Machine-learning estimates for known or invented materials.

| Compound | Symmetry | Functional | Refractive index n (λ = 589 nm) |
|---|---|---|---|
| Be2 O7 Ra1 Si2 | P1 | ML-r2SCAN shifted to the HSE06 gap | 1.69 |
| Be1 Br4 Rb2 | Pnma | ML-r2SCAN shifted to the HSE06 gap | 1.73 |